Learned estimates of DFT results for possibly hypothetical materials (not calculations)

scheelite-structured calcium molybdate (001) covered by silver(001) by ML-r²SCAN+rVV10 with HSE06 band edges -> n-type barrier height 0.49 eV
orthorhombic Ti₂NbCoNiW (Cmcm, no. 63) by ML-r²SCAN -> elastic shear modulus 77 GPa